double perovskite La$_{2}$ZnPtO$_{6}$, S atom occupying an O lattice site (S$_{O}$)
functional: ML-DD-RSH-CAM
remark: further charges may be stable
(-/0) charge transition level above the VBM: 3.6 eV

MgZrNi2Bi2 [I-42d], at 300 K
functional: ML-r2SCAN meta-GGA
lattice contribution to thermal conductivity in the isotopically pure limit: 7 W/(m K)

monoclinic Y$_{2}$GeO$_{5}$(10-1)/tetragonal CuGaS$_{2}$(101) junction
functional: ML-r²SCAN+rVV10 with HSE06 band edges
valence-band offset (Y$_{2}$GeO$_{5}$ minus CuGaS$_{2}$): -2.9 eV

Y$_{6}$Ti$_{16}$Al$_{3}$Pd$_{2}$ [P2/m, monoclinic]
functional: ML-GGA-PBEsol
bulk modulus: 92 GPa

LiCa$_{2}$CuSeS$_{2}$ [R3m, rhombohedral]
functional: ML-r2SCAN meta-GGA
static k value: 12

La$_{2}$Pt$_{2}$Al [C2/c, monoclinic]
functional: ML-r2SCAN meta-GGA
bulk modulus: 92 GPa

Pm-3m PbTiO3(100) on I4mm BaSrTi2O6(110) [perovskite (100)]
functional: ML-r²SCAN+rVV10 with HSE06 band edges
valence-band offset (PbTiO$_{3}$ minus BaSrTi$_{2}$O$_{6}$): 0.7 eV

ordered Sc$_{2}$Te$_{0.5}$S$_{2.5}$ [C2/m, monoclinic], vacancy on the Sc sublattice (V$_{Sc}$), in the growth that favours it most
functional: ML-r²SCAN with HSE06 band edges
remark: further charges may be stable
defect formation energy E^f for a mid-gap Fermi level: 1.8 eV